We used a machine-learned model to estimate what the named method would give for every value below; these are not calculations or measurements. Some random noise has been added.

The ML-estimated HSE06 hybrid DFT result for the attachment energy (one extra neutral interstitial joining a neutral cluster, positive if bound) of diamond-cubic Ge (Fd-3m) containing zirconium at an interstitial site attached to a cluster of one Zn substituted next to a vacancy is 3.32 eV.
At the ML-estimated HSE06 hybrid DFT level, the association energy (isolated defects minus complex) for neutral defects for a cobalt interstitial adjacent to a silver interstitial (Co_i–Ag_i) in diamond-cubic germanium is about 0.75 eV.
Checked the ML-estimated HSE06 hybrid DFT cluster binding energy (isolated neutral vacancy and dopants minus the neutral cluster) for a complex of one vacancy and four Ga on adjoining lattice sites in diamond cubic elemental silicon (Fd-3m) and got 5.5 eV.
Question: For a B–Hf defect pair (B$_{\mathrm{i}}$–Hf$_{\mathrm{i}}$) in zinc blende Si$_{0.5}$Ge$_{0.5}$ (ordered alloy), what is the E$_{b}$ for neutral defects (positive = bound) in ML-estimated HSE06 hybrid DFT? Answer: 2.11 eV.
The ML-estimated HSE06 hybrid DFT prediction for the binding energy (positive if they attract) (between neutral defects) of the Sr_Ge-H_Ge complex in diamond-cubic germanium (Fd-3m, cubic) is 2.8 eV.
ML-estimated HSE06 hybrid DFT | the Re–Na complex (Re_Si–Na_Si) in diamond cubic silicon | binding energy (positive if they attract) (between neutral defects) | 1.5 eV
The short answer is that the ML-estimated HSE06 hybrid DFT association energy for neutral defects (isolated defects minus complex) for Ga on Si's site next to interstitial O in zinc-blende SiGe (F-43m, an ordered alloy) is 0.49 eV.
[ML-estimated HSE06 hybrid DFT] The association energy for neutral pair from neutral constituents (isolated defects minus complex) for a complex of a substitutional F impurity and a substitutional Ni impurity (FSi–NiSi) in Si is 2.1 eV.
For reference, the ML-estimated HSE06 hybrid DFT attachment energy (one extra neutral interstitial joining a neutral cluster, positive if bound) for Si (silicon) containing a single silver interstitial attached to a complex of one vacancy and three S on adjoining lattice sites is about 3.1 eV.
The ML-estimated HSE06 hybrid DFT value of the E_b (positive means attraction) for neutral pair from neutral constituents for the Fe-W pair (Fe_{Ge}–W_{Ge}) in zinc-blende Si0.5Ge0.5 (an ordered alloy) is about 0.23 eV.
ML-estimated HSE06 hybrid DFT E$_{bind}$ (neutral defects, > 0 is attractive) for the complex formed by a substitutional Bi dopant and a substitutional O dopant in diamond-cubic Ge (Fd$\bar{3}$m): about 1.5 eV.
Our ML-estimated HSE06 hybrid DFT estimate of the stepwise interstitial binding energy for interstitial copper trapped by the vacancy-centred NV cluster in diamond-cubic Ge (Fd-3m, cubic) (remark: all defects neutral) is 3.50 eV.
The ML-estimated HSE06 hybrid DFT data give the binding energy (positive if they attract) (between neutral defects) for the Hf_i–Pt_Ge center in zinc-blende SiGe (an ordered alloy) as 1.7 eV.
For a monovacancy with two Bi and two P substituted in its first shell in diamond-cubic Ge (Fd-3m), the ML-estimated HSE06 hybrid DFT total complex binding energy (summed formation energies of the neutral constituents minus that of the neutral cluster) is 6.3 eV.
ML-estimated HSE06 hybrid DFT binding energy of the complex for neutral defects (isolated defects minus complex) for the (Fe_i + As_Ge) complex in zinc-blende SiGe (F-43m, #216, long-range-ordered alloy): 0.6 eV.
Note that the ML-estimated HSE06 hybrid DFT trapping energy (energy released when the neutral cluster binds one more neutral interstitial) for sodium at an interstitial site added to the In4V cluster in Ge is 0.9 eV.
In the ML-estimated HSE06 hybrid DFT description of the complex formed when zinc at an interstitial site joins a single In2V defect in diamond-cubic Ge (Fd-3m), the attachment energy (one extra neutral interstitial joining a neutral cluster, positive if bound) is about 2.7 eV.
